Estimates from a network trained on simulations (not first-principles results)

compound, space group, case, method, remark, "defect formation energy for a midgap Fermi level, minimized over the allowed atomic chemical potentials [eV]"
CuGaSeS, No. 24, P incorporated on the S sublattice (PS), "an ML model of the study of a defect (r2SCAN, against HSE06's band edges)", further charges may be stable, 0.51